| Crystal | Space group | Case | Theory | Remark | Result |
|---|---|---|---|---|---|
| RhBr₃ | C2/m | at 300 K | ML-r2SCAN+rVV10 | - | isotope-pure lattice thermal conductivity (LTC) 6.0 W/m-K |
| amorphous zinc indium silicon oxide (Zn₀.₆₃In₀.₂₈Si₀.₀₉O₁.₂₃) | - | - | ML-r2SCAN+rVV10 | a learned potential made the glass | mass density (ρ) 5.71 g/cm3 |